Estimated by a model fitted to DFT

crystal, space group, system, theory, result
MgO, -, "mobile interstitial Ge, q = +4, rock-salt", ML-predicted HSE06, energy barrier for diffusion (excluding formation) 2.39 eV
monoclinic HfO2, -, nearest-neighbor pair of Te in place of one O atom and Al at a Hf site, estimated HSE06, association energy for Al_Hf(-1) + Te_O(+2) → Al_Hf–Te_O(+1) 2.56 eV
C, Fd-3m, "mobile interstitial Te with charge 0, diamond-cubic", ML-predicted r2SCAN, migration barrier 5.94 eV
β-Ga2O3, -, Fe replacing a Ga atom next to a Cu_i interstitial, surrogate HSE06, association energy for Fe_Ga(0) + Cu_i(+2) → Fe_Ga–Cu_i(+2) 0.2 eV